Learned estimates of DFT results for materials that may not exist (not calculations):

At the ML-r2SCAN level, an isolated In solute atom in fcc Cu shows a heat of solution from its element of 0.4 eV. According to ML-r2SCAN, crystalline TaV on amorphous HfO2 with 7 O/nm² between them (remark: a learned potential made the glass; this method failed a lab check) has an effective work function of 4.1 eV. According to ML-r2SCAN, an isolated Nb solute atom in Al (P63/mmc) has a heat of solution from its element of -1.0 eV. At the ML-r2SCAN+rVV10 level, Ag2W2O7 (P-1) shows an estimated band gap of 1.9 eV. At the ML-r2SCAN level, Ba2ZnGa2Pt2O9 (Immm) (remark: without LO-TO splitting) shows a highest zone-center phonon of 754 cm-1. According to ML-r2SCAN+rVV10, amorphous 61.3In2O3·27.4SiO2·11.3SnO2 (remark: a learned potential made the glass) has a Young's modulus of 101 GPa. At the ML model of a dielectric-dependent hybrid + spin-orbit coupling level, the interface of AgNbO3 with CaZrO3, (001) orientation, at the in-plane lattice constant of LSAT (remark: this method failed a lab check) shows a hole barrier from the first layer into the second of 1.4 eV. At the ML-r2SCAN level, MnIn4SnS8 (R3m) shows a bulk modulus of 67 GPa. At the ML-r2SCAN+rVV10 with HSE06 band edges level, the c-BN(110)/rock-salt LiI(110) interface shows a valence offset (film less substrate) of -1.6 eV. At the ML-r2SCAN+rVV10 level, amorphous 47.1In2O3·29.4MgO·23.5SnO2 (remark: a learned potential made the glass) shows a density of 6.3 g/cm³. According to ML-r2SCAN+rVV10 with HSE06 band edges, tetragonal Hf5Te4(100) on a cubic CdSe(110) substrate (remark: this method failed a lab check) has an electron barrier of -0.3 eV. According to ML-r2SCAN, KMgPO4·6H2O (F-43m) has an estimated band gap of 5.4 eV.